Machine-learning estimates, not calculations

P4/mmm CoPt(001) on Pnnm FeAs2(101) by estimated r²SCAN+rVV10 (remark: this method failed a lab check: work of separation) → work of separation 3.37 J/m²
hexagonal GaS(0001) on orthorhombic Li2PdO2(001) by estimated r²SCAN+rVV10 → work of separation 0.27 J/m²
Pm-3m YMg(100) on P-6m2 TaN(10-11) by estimated r²SCAN+rVV10 → work of separation 3.32 J/m²
bcc W(110) on rhombohedral RbHoS2(11-20) by estimated r²SCAN+rVV10 (remark: this method failed a lab check: work of separation) → work of separation 1.52 J/m²
trigonal Ag2F(10-10) on tetragonal MgSiAs2(101) by estimated r²SCAN+rVV10 (remark: this method failed a lab check: work of separation) → work of separation 1.82 J/m²
tetragonal TiH2(112) on tetragonal CdSnAs2(101) by estimated r²SCAN+rVV10 (remark: this method failed a lab check: work of separation) → work of separation 1.05 J/m²
hexagonal NbSe2(0001) on cubic InSb(111)B by estimated r²SCAN+rVV10 (remark: this method failed a lab check: work of separation) → work of separation 0.5 J/m²
orthorhombic Fe3Al2Si4(001) on orthorhombic TcP3(100) by estimated r²SCAN+rVV10 (remark: this method failed a lab check: work of separation) → work of separation 2.91 J/m²